Surrogate-model predictions

## CaMg2ScPd12 [P4/mmm]
ML-r²SCAN results
resistivity ρ at 300 K: 18 μΩ-cm

## Ag2GeTe4Rh [R3m]
ML-PBEsol + SOC results
resistivity ρ at 300 K: 87 μΩ-cm

## Ni6Te3P8Pd5W2 [P63/mmc]
ML-r²SCAN results
resistivity ρ at 300 K: 45 μΩ-cm

## Hf3C2P [Immm]
ML-r²SCAN results
resistivity ρ at 300 K: 15 μΩ-cm

## Sc4Sb3 [I-43d]
ML-r²SCAN results
resistivity ρ at 300 K: 105 μΩ-cm

## Ba2Y5Ga2Ni2Ru4 [Immm]
ML-PBEsol results
resistivity ρ at 300 K: 65 μΩ-cm

## Pt5Ga3 [Pbam]
ML-r²SCAN results
resistivity ρ at 300 K: 46 μΩ-cm

## PaZn2In [Fm-3m]
ML-r²SCAN results
resistivity ρ at 300 K: 19 μΩ-cm

## Sc2Ir [I4/mcm]
ML-PBEsol + SOC results
resistivity ρ at 300 K: 99 μΩ-cm

## Sc17Sn3BS13 [P-62m]
ML-r²SCAN results
resistivity ρ at 300 K: 49 μΩ-cm

## SrCdZn [C2/m]
ML-r²SCAN results
resistivity ρ at 300 K: 34 μΩ-cm

## MnCoSi [Pnma]
ML-PBEsol results
resistivity ρ at 300 K: 41 μΩ-cm

## Sc2MgFe [I4/mmm]
ML-r²SCAN results
resistivity ρ at 300 K: 39 μΩ-cm

## LaYP2 [P-3m1]
ML-PBEsol + SOC results
resistivity ρ at 300 K: 43 μΩ-cm

## Ti2SnC (titanium tin carbide) [P63/mmc]
ML-r²SCAN results
resistivity ρ at 300 K: 14 μΩ-cm

## CaTa2CN2 [P63/mmc]
ML-r²SCAN results
resistivity ρ at 300 K: 55 μΩ-cm

## Ti6OSn2 [Pnnm]
ML-r²SCAN results
resistivity ρ at 300 K: 130 μΩ-cm

## Pd5CuZn4 [P4/mmm]
ML-r²SCAN results
resistivity ρ at 300 K: 4.1 μΩ-cm

## Ir2Si3 [P63/mmc]
ML-PBEsol + SOC results
resistivity ρ at 300 K: 23 μΩ-cm

## BaZn2Si2 [I4/mmm]
ML-r²SCAN results
resistivity ρ at 300 K: 23 μΩ-cm

## Zr2TiCo3 [Imma]
ML-r²SCAN results
resistivity ρ at 300 K: 21 μΩ-cm

## Al5Si3 [P63/mcm]
ML-PBEsol + SOC results
resistivity ρ at 300 K: 17 μΩ-cm

## Sc2C2N [R-3m]
ML-r²SCAN results
resistivity ρ at 300 K: 23 μΩ-cm

## Sr8Rh5N12 [C2/m]
ML-PBEsol results
resistivity ρ at 300 K: 182 μΩ-cm